| compound | theory | remark | electron barrier height [eV] |
|---|---|---|---|
| ScPt3(111) contact to Ba3P2O8(0001) | ML-r2SCAN+rVV10 with HSE06 band edges | this method failed a lab check | 3.35 |
| Ti3Ge(100) contact to cubic C(100) | ML-r2SCAN+rVV10 with HSE06 band edges | this method failed a lab check | 4.01 |